{"compound": "SrIn3Zn2", "space_group": "P6/mmm", "method": "ML-r²SCAN", "reflectance at the dip [%]": 68.7}
{"compound": "SrCdH3Br9", "space_group": "P-1", "method": "ML-r2SCAN+rVV10 shifted to the HSE06 gap", "birefringence at 589 nm": 0.35}